Estimates for ideal, clean interfaces

{"formula": "P42/mnm Ti2N(110)/P-3m1 HfS2(0001) stack", "xc": "estimated r2SCAN+rVV10", "remark": "this method failed a lab check: work of separation", "work of separation [J/m²]": 2.41}